Surrogate-model predictions

estimated hybrid DFT (HSE06) run on monoclinic ZrO2 (P21/c), Ba on Zr's site next to S on O's site finished: association energy (neutral pair from neutral constituents, isolated defects minus complex) = 2.5 eV
ML-estimated hybrid DFT (HSE06) run on 2H-aluminum nitride, O-Sn pair (O_N–Sn_Al) finished: association energy (neutral pair from neutral constituents, isolated defects minus complex) = 2.97 eV
ML-estimated hybrid DFT (HSE06) run on sinoite (disilicon dinitride oxide), Co-H pair (Coᵢ–Hᵢ) finished: association energy (Coᵢ²⁺ + Hᵢ¹⁺ ⇌ (Coᵢ–Hᵢ)³⁺, isolated defects minus complex) = -1.35 eV
ML-hybrid DFT (HSE06) run on α-aluminum oxide (No. 167), Fe-Zn pair (Fe_Al–Zn_Al) finished: association energy (neutral pair from neutral constituents, isolated defects minus complex) = 0.78 eV
estimated hybrid DFT (HSE06) run on α-quartz germania (No. 152), Fe-Sn pair (Fe_Ge–Sn_Ge) finished: association energy (Fe_Ge²⁺ + Sn_Ge⁰ ⇌ (Fe_Ge–Sn_Ge)²⁺, isolated defects minus complex) = 0.17 eV
ML-predicted hybrid DFT (HSE06) run on ferroelectric orthorhombic hafnia, Cr-Na pair (Crᵢ–Naᵢ) finished: association energy (Crᵢ⁰ + Naᵢ¹⁺ ⇌ (Crᵢ–Naᵢ)¹⁺, isolated defects minus complex) = 0.21 eV
ML-estimated hybrid DFT (HSE06) run on hexagonal La2O3 (P-3m1), F on O's site next to Ti on La's site finished: association energy (neutral pair from neutral constituents, isolated defects minus complex) = 0.95 eV
ML-estimated hybrid DFT (HSE06) run on 2H-molybdenum disulphide, C-Li pair (C_Mo–Li_Mo) finished: association energy (C_Mo¹⁻ + Li_Mo¹⁻ ⇌ (C_Mo–Li_Mo)²⁻, isolated defects minus complex) = 1.08 eV
ML-predicted hybrid DFT (HSE06) run on Cu2O (Pn-3m), In on Cu's site next to interstitial H finished: association energy (E_F at midgap, isolated defects minus complex) = 0.24 eV
ML-estimated hybrid DFT (HSE06) run on carbon (No. 227), Sb-H pair (Sb_C–Hᵢ) finished: association energy (Sb_C¹⁺ + Hᵢ¹⁻ ⇌ (Sb_C–Hᵢ)⁰, isolated defects minus complex) = 1.16 eV
ML-predicted hybrid DFT (HSE06) run on alpha-quartz silica, Be-C pair (Be_Si–C_O) finished: association energy (Be_Si¹⁻ + C_O²⁺ ⇌ (Be_Si–C_O)¹⁺, isolated defects minus complex) = 6.59 eV
ML-predicted hybrid DFT (HSE06) run on alpha-germanium, As-Cl pair (As_Ge–Clᵢ) finished: association energy (neutral pair from neutral constituents, isolated defects minus complex) = 0.62 eV